Note: every value here is a machine-learned estimate of the named method's result; none was calculated or measured. Some random noise has been added.

In this work, the bulk-to-interface transfer energy (dopant energy at the best interface site minus that in the semiconductor) for Sb at a site normally held by Ge at the buried interface of Na (bcc)-covered Ge(111) (remark: an idealized interface) at the ML-predicted r2SCAN level is about -1.2 eV.
Evaluating the bulk-to-interface transfer energy (dopant energy at the best interface site minus that in the semiconductor) for the Ti3Pd5 (relaxed from COD 1522190)/Si(110) heterointerface hosting the W_i defect (remark: an idealized interface) with ML-predicted r2SCAN gives -1.2 eV.
We report the ML-predicted r2SCAN minimum segregation energy (interface minus semiconductor interior, at the most favourable site) for one Mg atom in place of a host Si atom at the interface of VP4 (relaxed from COD 1536132) on SiGe(001) (remark: an idealized interface) as -2.3 eV.
If you need the solute segregation energy (energy with the dopant at its preferred interface site less that with it in the semiconductor) for the In-on-Si substitution at the buried interface of Zr5Ge3-covered SiGe(110) (remark: an idealized interface), ML-predicted r2SCAN gives -1.09 eV.
In ML-predicted r2SCAN, the interfacial dopant segregation energy associated with substitutional Zn on the Si site at the interface of SiGe(001) with an overlayer of NbIr (remark: an idealized interface) is -0.9 eV.
The ML-predicted r2SCAN prediction for the dopant segregation energy (best interface site relative to the semiconductor interior, negative if the interface is preferred) of the Hf_i defect at the Re/SiGe(110) interface (remark: an idealized interface) is -3.1 eV.
For the Sc interstitial at the buried interface of La-covered Si(001) (remark: an idealized interface), the ML-predicted r2SCAN interface segregation energy (referenced to the dopant inside the semiconductor, negative if the best interface site attracts it) is -0.9 eV.
The ML-predicted r2SCAN value of the segregation energy (best interface site versus semiconductor bulk, negative values favour pile-up) for Nb at an interstitial site at the boundary between Si(110) and a film of Sn (remark: an idealized interface) is -1.87 eV.
With exchange and correlation described by ML-predicted r2SCAN, the best-site segregation energy for one Mn atom in an interstitial position at the PdGe/Ge(001) interface (remark: an idealized interface) is -2.01 eV.
Using ML-predicted r2SCAN, we find that the interface segregation energy (referenced to the dopant inside the semiconductor, negative if the best interface site attracts it) for a single P atom replacing Si at the interface of NiSi2 on Si(110) (remark: an idealized interface) is about -0.8 eV.
At the ML-predicted r2SCAN level, the interfacial dopant segregation energy for Si on a host lattice site where RhGe meets Ge(001) (remark: an idealized interface) is -0.27 eV.
In the case of the ZrNi2Ga/Ge(110) interface with an extra Ti atom between lattice sites (remark: an idealized interface), the interfacial segregation energy (energy at the preferred interface site, taking the semiconductor interior as zero) from ML-predicted r2SCAN is -2.9 eV.
The value we adopt for the ML-predicted r2SCAN best-site segregation energy (interface minus semiconductor interior) of the Sn-on-Ge substitution at the interface between TaNi2Ga and Ge(001) (remark: an idealized interface) is 0.2 eV.
With exchange and correlation described by ML-predicted r2SCAN, the interfacial segregation energy (energy at the preferred interface site, taking the semiconductor interior as zero) for an interface between LaB6 and Si(001) containing Te on the Si sublattice (remark: an idealized interface) is -2.66 eV.
We consider an extra Ni atom between lattice sites in the interfacial region of Ca5Ge3/SiGe(001) (remark: an idealized interface), for which the ML-predicted r2SCAN segregation energy (negative when the best interface site is more stable than a site inside the semiconductor) is -0.7 eV.
Modelling the P_Si substitutional defect at the buried interface of amorphous Al0.6Hf0.4O1.7-covered SiGe(001) (remark: an idealized interface; a learned potential made the glass) with ML-predicted r2SCAN, one finds that the segregation energy (negative when the best interface site is more stable than a site inside the semiconductor) is about -0.51 eV.
